A machine-learned model estimated all of the following values to approximate the stated functional; they are not calculations or measurements. Some random noise has been added.

ML-estimated HSE06 predicts the pair binding energy (neutral charge states, negative if unbound) for P at a site normally held by Si and a single Pt interstitial side by side in SiO2 (P3221) to be about 2.2 eV.
Note on one Zr atom in an interstitial position next to an interstitial Ag atom in quartz-type GeO2 (remark: all defects neutral): pair binding energy with ML-estimated HSE06 is 0.6 eV.
Based on ML-estimated HSE06, the complex binding energy (sum of the two neutral formation energies minus that of the neutral pair) for the centre in monolayer WS2 resulting from the capture of a single vanadium adatom by a vacant W site is estimated at 7.2 eV.
The ML-estimated HSE06 functional places the pair binding energy for a complex of one Mn atom adsorbed on the sheet and the Na adatom at nearest-neighbour separation in monolayer WSe2 (remark: all defects neutral) at about 1.7 eV.
Based on ML-estimated HSE06, the pairing energy (isolated neutral defects minus neutral pair, positive if bound) for an interstitial Al atom in the first coordination shell of a single Na atom replacing La in hexagonal La2O3 is estimated at 6.48 eV.
ML-estimated HSE06 puts the defect-pair binding energy (all species neutral, positive for attraction) for the Be_Al substitutional defect next to Mo substituting for La in rhombohedral LaAlO3 at 1.1 eV.
In this work, the binding energy for Ti on the La sublattice with one F atom in an interstitial position as its nearest neighbour in rhombohedral LaAlO3 (remark: all defects neutral) at the ML-estimated HSE06 level is 6.5 eV.
If ML-estimated HSE06 is used for substitutional As on the N site and an interstitial Sc atom on neighbouring sites in wurtzite AlN, the resulting binding energy (neutral pair relative to its separate neutral parts, positive if bound) is 1.0 eV.
Modelling tetragonal SrTiO3 containing the Pd interstitial and As substituting for O as nearest neighbours with ML-estimated HSE06, one finds that the binding energy (cost of moving the two defects far apart, all species neutral) is 3.5 eV.
The predicted binding energy for one Pd atom in place of a host Mo atom next to Sc at an interstitial site in MoS2 (P63/mmc) (remark: all defects neutral), using ML-estimated HSE06, is 2.0 eV.
For the Ru_i defect next to the Mn_i defect in Y2O3 (Ia-3), the defect binding energy (pair and separate parts all uncharged, positive means bound) at the ML-estimated HSE06 level of theory is 1.0 eV.
This section concerns a complex of interstitial W and Ag at an interstitial site at nearest-neighbour separation in AlAs (F-43m), whose defect binding energy (pair and separate parts all uncharged, positive means bound) in ML-estimated HSE06 is 0.2 eV.
For the neutral binding energy (referenced to the two isolated neutral defects, positive if pairing is favoured) for Mo at an interstitial site trapped at a vacancy on the O sublattice in rhombohedral LaAlO3, the ML-estimated HSE06 value is 3.2 eV.
We report the ML-estimated HSE06 neutral complex binding energy for a single Al interstitial and one Zr atom in an interstitial position in adjacent positions in the tetragonal SrTiO3 lattice as 0.01 eV.
Entry for the Al interstitial in the first coordination shell of F at an interstitial site in BAs (F-43m): ML-estimated HSE06 complex binding energy (sum of the two neutral formation energies minus that of the neutral pair) = 1.7 eV.
The pair binding energy (neutral charge states, negative if unbound) for Cu substituting for Ge directly beside an empty O lattice site in GeO2 (P42/mnm), according to ML-estimated HSE06, is 4.0 eV.
Using ML-estimated HSE06, we find that the binding energy (separated minus paired, all defects neutral) for a defect pair in GaSb (F-43m) with Au at a site normally held by Ga next to the Sb monovacancy is 1.02 eV.
